These calculated values have been blurred a little, so none is exact

compound	symmetry	case	theory	remark	result
α-Al2O3	R-3c	N on O's site next to Zn on Al's site	approximate HSE06	N_O–Zn_Al(+4) may not be converged; the host may rearrange around N_O–Zn_Al(+3)	transition level below conduction band (+4/+3) 7.99 eV
4H-SiC	-	N atom at an interstitial site beside N on the C site	approximate HSE06	-	thermodynamic charge transition level (+1/0) from the valence band 0.79 eV